Estimates, from a fitted model

# ML-estimated stiffness coefficient C13 [gigapascals]; ML-estimated bulk modulus K [GPa]; ML-estimated Debye θ [K]; ML-estimated enthalpy of formation from the elements [eV/at.]
NiSnO3 | 123, 185, 507, -1.67
YNi2B2N | 136, 197, 508, -0.78
Mn3.3Te0.7 | 33.2, 74, 289, -0.14
Li5Si3 | 13.1, 39.4, 545, -0.24
CaSn2 | 24.6, 39.3, 230, -0.51
Ba2V2Zn7As4O24 | 65, 80, 388, -2.03
CaTlSn2F9 | 25.7, 33.9, 235, -2.84
Pd0.9Cu0.1O2 | 108, 150, 388, -0.43
CsAl(SO4)2 | 12.5, 30.7, 365, -2.17
NaGaSe2 | 18.9, 30.9, 207, -1.02
Dy5Al3 | 37.9, 60, 240, -0.42
ScAsO4 | 114, 175, 584, -2.58
rhombohedral Sb2Te2.29Se0.71 [R-3m] | 25.9, 40.2, 171, -0.15
Ca2Sn6Ru | 40.6, 63, 234, -0.46
CoCl3 | 13.5, 23.1, 228, -0.87
YFe2B2Ta | 89, 172, 463, -0.46
Ba2OsO4 | 73, 138, 345, -2.31
S0.4Se0.6 | 15.7, 11.6, 149, 0.01
Sb1.7As0.3Te3 | 24.7, 36.6, 166, -0.11